Crystal; Symmetry; System; Theory; Remark; Result
CaAl₂HfO₆; R3; -; ML-r²SCAN; -; enthalpy of formation -3.42 eV per atom
2L-CdTe; -; -; ML-r2SCAN+rVV10; this method failed a lab check; work of adhesion 0.273 J m-2
Hf₂Nb₃CoSi₂B₆; P1; -; ML-r²SCAN; -; enthalpy of formation -0.81 eV per atom
CsErMgTe₃; Cmcm; (170) face; ML-r2SCAN+D4; -; surface energy per unit area 0.34 J m-2
Cu₂MnSnSe₂S₂; C2; (201) face; an ML model of the study of adsorption in HSE06 (starting from r2SCAN+rVV10's structures); -; adsorption energy E_ads of S at the HSE06 level 0.50 eV
C₃H glass (1.990 g/cm3); -; -; ML-r2SCAN+rVV10; a learned potential made the glass; formation energy per atom 0.31 eV per atom
chromium niobate (CrNbO₄); I-4m2; -; ML-r2SCAN+rVV10; -; hole effective mass m_p* 2.63 m₀
TiSb2 on c-BN(110); -; -; ML-r2SCAN with HSE06 band edges; this method failed a lab check; Schottky barrier Φ_n 2.87 eV
Ba₇HgTe₇; P4/nmm; Mg_Te; ML-HSE06; further charges may be stable; E(0/1-) - E_VBM 1.71 eV
Ba₂Mg₆MnCoSn₄; P4₂/m; -; ML-r²SCAN; -; enthalpy of formation -0.31 eV per atom
amorphous Hf91W9 oxide; -; -; ML-r2SCAN+rVV10; a learned potential made the glass; volumetric mass density 9.05 g/cc
Si₀.₃₇Sc₀.₃₄Ta₀.₂₉Ox glass; -; -; ML-r²SCAN; a learned potential made the glass; estimated E_g including tail states 3.98 eV
Rb₂Zr₆O₁₃; Ccc2; -; ML-r²SCAN; without LO-TO splitting; ω_max(Γ) 826 cm-1
amorphous Ag59Al41 oxide; -; -; ML-r2SCAN+rVV10; a learned potential made the glass; formation energy per atom -1.87 eV per atom
HgSn₂As₂; R-3m; -; ML-r2SCAN+rVV10; -; bare plasma frequency ω_pl 5.27 eV
2L-AgNH₃Br; -; -; ML-r2SCAN+rVV10; this method failed a lab check; work of adhesion 0.325 J m-2
Ag₂InGaS₄; I-4; Si_Ga; ML-HSE06; further charges may be stable; E(1+/0) - E_VBM 1.82 eV
AuPdH2; P42/m; -; ML-r²SCAN; -; enthalpy of formation 0.03 eV per atom
Mg₂CdBe₂Se₅; Imm2; (110) face; ML-r²SCAN; -; surface energy per unit area 0.44 J m-2
Sc₂ZrN₃; Pnma; -; ML-r²SCAN; -; G 179 GPa
LaY₂Mg₆; P6/mmm; -; ML-r²SCAN; -; bulk modulus B 40.1 GPa
zinc (Zn); Fm-3m; dilute limit of Cu doping; ML-r²SCAN; -; enthalpy of dissolution of the solute from its elemental form 0.06 eV
Y₄AgIn; P4/mmm; -; ML-r²SCAN; -; estimated band gap E_g 0.00 eV
cobalt(II) bromide (CoBr₂); R-3m; -; ML-r2SCAN+U+rVV10; -; hole effective mass m_p* 2.25 m₀
MgZrAs2; P3m1; neutral As vacancy, As-rich; ML-r²SCAN; -; energy of formation 2.79 eV
Tl₂Sn₄Ge₃I₁₂Cl₆; P3; -; ML-HSE06; -; estimated band gap E_g 2.60 eV
amorphous La61As39 oxynitride with 27% N; -; -; an ML model of a learned potential; -; volumetric mass density 5.54 g/cc
PdGa on AlGaAs2(001); -; -; ML-r²SCAN; -; interfacial energy 1.03 J m-2
I4/mmm Pt2Si(112) on R-3m Cs2O(0001); -; -; ML-r2SCAN+rVV10 with HSE06 band edges; this method failed a lab check; Schottky barrier Φ_n 1.71 eV
Sn₂InI₅; I4/mcm; -; ML-HSE06; -; clamped-ion dielectric permittivity ε(∞) 7.38
Ca₃AlP₃; Pnma; (001) face; ML-r²SCAN; -; surface energy per unit area 0.67 J m-2
PdPtBr₆; P1; -; ML-r2SCAN and HSE06; -; clamped-ion dielectric permittivity ε(∞) 5.49